# Learned estimates of DFT results for real and hypothetical materials (not first-principles results)

Task: estimate the ML-HSE06 + SOC result for an Al0.6875In0.3125P/InP0.5625As0.4375 heterostructure, pseudomorphic on GaP(001) (remark: this method failed a lab check).
Answer: Ev(first layer) - Ev(second layer) -0.91 eV

Task: estimate the ML-DFT-r2SCAN result for Cs2LiBiF6 in Fm-3m.
Answer: formation energy per atom -2.87 eV per atom

Task: estimate the ML-r2SCAN+rVV10 result for Ag2SiTeSe2 in Imm2.
Answer: shear modulus G 12.2 GPa

Q: What does ML-DD-r2SCANH with spin-orbit coupling give for MnInO4 in C2/m?
A: The estimated E_gap is 2.36 eV.

Q: What does ML-DFT-r2SCAN give for a (51-1) slab of Pd8SbP2 in C2/m?
A: The OH adsorption energy using the regularized-restored SCAN (r²SCAN) functional is 0.02 eV.

Q: What does ML-r2SCAN+rVV10 with HSE06 band edges give for hexagonal Ti(0001)/orthorhombic CaNb2O4(010) (remark: this method failed a lab check)?
A: The Schottky barrier height for electrons is 2.09 eV.

Task: estimate the ML-DFT-r2SCAN result for nickel titanium oxide (NiTiO3) in R3m.
Answer: ion-clamped dielectric constant (r²SCAN) 5.96

Q: What does ML-r2SCAN+rVV10 give for bilayer V2NiSe4 (remark: this method failed a lab check)?
A: The work of separation is 0.375 J m⁻².

Q: What does ML-DFT-r2SCAN give for a (10-1) slab of RuSc4Sb in P21/m?
A: The work function Φ is 3.19 eV.

Task: estimate the ML-HSE06 + SOC result for an Al0.9375In0.0625Sb/Ga0.5In0.5As heterostructure, pseudomorphic on GaAs(001) (remark: this method failed a lab check).
Answer: Ec(second layer) - Ec(first layer) -0.29 eV

Task: estimate the ML-DFT-r2SCAN result for GdEuN10O28 in P2221.
Answer: mh 19.0 mₑ

Task: estimate the ML-HSE06 + SOC result for a Cd0.6875Zn0.3125Te/Mg0.75Zn0.25Te heterostructure, pseudomorphic on CdTe(110) (remark: this method failed a lab check).
Answer: Ev(first layer) - Ev(second layer) 0.51 eV